Estimated by a model fitted to DFT

monoclinic HfO₂ [P2₁/c], nearest-neighbor Oᵢ–Li_Hf pair; ML-HSE06 (remark: shallow levels aren't counted); ε(−/3−) − E_v: 2.12 eV